Machine-learning estimates, not calculations

| crystal | method | remark | work of separation [J/m²] |
|---|---|---|---|
| Lu2SiO5 (20-1) with an α-W (110) overlayer | surrogate r2SCAN+rVV10 | this method failed a lab check: work of separation | 1.8 |